Rough figures, taken from calculations and perturbed at random

Within approximate HSE06, a complex of one Sc atom in place of a host Hf atom and Sr at a site normally held by Hf at nearest-neighbour separation in ferroelectric orthorhombic HfO2 is found to have a defect-pair binding energy for Sc_Hf(-1) + Sr_Hf(-2) → Sc_Hf–Sr_Hf(-3) of -0.66 eV.